Rough figures, taken from calculations and perturbed at random.

Turning to Ti3Co/SiO2 (remark: a learned potential made the glass), the approximate r2SCAN unrelaxed work of separation amounts to 3.2 J/m².
Within the approximate r2SCAN approximation, the free energy of segregation to grain boundaries for La in Cu at 900 K takes the value -2.0 eV.
The approximate r²SCAN (Ansatz, unrelaxed) value of the shift of the electron barrier for P for Si in plane 3 (site 2, with 2 Ge and 2 Si as neighbours) at a contact of amorphous Ti0.50(Si,Ge)0.50 on Si0.5Ge0.5, sample 12 is -0.81 eV.
The binding energy (positive if they attract) (between neutral defects) that approximate HSE06 assigns to the (Cl_C–Be_Si) defect complex in 4H-SiC is about 7.0 eV.
The table lists the approximate r2SCAN segregation energy at the deepest site for H in Rh at 750 K as about -0.6 eV.
The binding energy (positive if they attract) (N_O(+1) + N_O(+2) → N_O–N_O(+3)) obtained with approximate PBE0 for the (N_O–N_O) defect complex in zircon-type ZrSiO4 (remark: the host may rearrange around N_O–N_O(+3)) is about 3.81 eV.
The approximate r²SCAN (VASP, relaxed) prediction for the segregation energy from the bulk of the As-for-Si substitution at plane 4, site 1 (4-fold coordinated by Si) in a-Ti0.50Si0.50-on-Si contact sample 14 is about -0.46 eV.
The short answer is that the approximate HSE06 binding energy (positive if they attract) (Si_Y(-1) + Si_Y(+1) → Si_Y–Si_Y(0)) for the (Si_Y–Si_Y) defect complex in cubic Y2O3 (Ia-3) (remark: the host may rearrange around Si_Y–Si_Y(0)) is 1.25 eV.
Checked the approximate r2SCAN transition level above valence band (+2/+1) for the (Si_Al–C_N) defect complex in wurtzite AlN (P63mc) and got 0.58 eV.
For the 2D heterostructure ZrSSe/PdSe2, approximate r²SCAN+rVV10 with HSE06 band edges gives the electron barrier from the lower sheet into the upper as about -1.09 eV.
Next is the (V_Ga–Si_Ga) defect complex in CuAu-I ordered InGaAs2 (P-4m2, an ordered alloy) (remark: Si_Ga–v_Ga can rearrange into a lower defect; v_Ga can rearrange into a lower defect), where approximate HSE06 puts the binding energy (positive if they attract) (between neutral defects) at 0.9 eV.
If approximate HSE06 is used for B incorporated on Al or Ga sites at the AlAs/GaAs(001) heterojunction interface (1.56×10¹⁴ per cm²), the resulting shift of the band offsets (AlAs less GaAs) is about 0.0 eV.
Estimated transition level above valence band (+7/+4) for the (Cl_O–C_O) defect complex in monoclinic ZrO2 (remark: the host may rearrange around C_O–Cl_O(+7); C_O–Cl_O(+7) may not be converged; a level of C_O–Cl_O may be missing) (approximate HSE06): about 2.83 eV.
When the S-for-Si substitution at plane 2, site 4 (4-fold coordinated by Si) in a-Ti0.33Si0.67-on-Si contact sample 4 is treated with approximate HSE06 + SOC, the shift of the electron barrier is -0.7 eV.
With the approximate r2SCAN functional, the transition level above valence band (+2/0) for La on Hf's site next to N on O's site in HfZrO4 (Pc, an ordered alloy) works out to 0.99 eV.
Within the approximate r²SCAN+rVV10 with HSE06 band edges approximation, the hole barrier from the lower sheet into the upper for the 2D heterostructure MoSTe/PtSe2 (remark: this method failed a lab check: barrier for holes) takes the value -1.46 eV.
